1. Ga8O7Cl8 (Cmm2): ML-r2SCAN+rVV10 shear modulus of elasticity 23.9 GPa
2. Cu3Ga4Tb2Si3 (P3m1, #156): ML-r2SCAN+rVV10 shear modulus of elasticity 56 GPa
3. ZnRu4Si3 (Im-3m, #229): ML-DFT (r2SCAN) shear modulus of elasticity 126 GPa
4. Pb3La5Se (P63/mcm, #193): ML-DFT (r2SCAN) shear modulus of elasticity 31.5 GPa
5. Au2PdSn9 (P63/mmc, #194): ML-DFT-PBEsol shear modulus of elasticity 16.6 GPa
6. InNaSiSe4 (P1, #1): ML-r2SCAN+rVV10 shear modulus of elasticity 10.5 GPa
7. ZrYBaRb3Sb4 (P1, #1): ML-DFT (r2SCAN) shear modulus of elasticity 8.0 GPa
8. Sc3CdN (Pm-3m): ML-DFT (r2SCAN) shear modulus of elasticity 88 GPa